Approximate values from a learned model for possibly hypothetical materials (not calculations).

Crystal  Space group  Functional  Remark  Estimated band gap [eV]
C10H16I2N2O4  P2_1/c  ML-DFT-HSE06  -  4.20
HfO4V  Cm  ML-DFT-HSE06  -  2.71
Bi3Sb2Sc6Te  C2/m  ML-DFT-HSE06  -  0.00
K2La2Se3  R-3m  ML-QSGW  -  0.33
CaMgN4Sr2Zn2  P4/mmm  ML-DFT-HSE06  -  1.05
TiSnO4  Cmmm  ML-GW (G₀W₀@r2SCAN)  -  3.67
nickelaustinite AsCaHNiO5  -  ML-DFT-HSE06  -  4.34
CsGaO15Sb2Se2Te2  R-3  ML-DFT-HSE06  -  3.79
BaGe2TeS4  P4/mmm  ML-DFT-HSE06  -  1.52
F6InLiMn  Cmmm  ML-DFT-HSE06  -  3.95
B4O7Tl2  P-1  ML-DFT-HSE06  -  4.45
DyO6Pr3  R-3  ML-DFT-HSE06  4f levels left out  5.46
In3Nb3S5Sc8Se3  I4/mmm  ML-DFT-HSE06  -  0.00
BiFO6P2  P-1  ML-DFT-HSE06  -  5.97
As2BiP3Y6  C2/m  ML-DFT-HSE06  -  0.00
Ca6VO12  R-3  ML-DFT-HSE06  -  0.99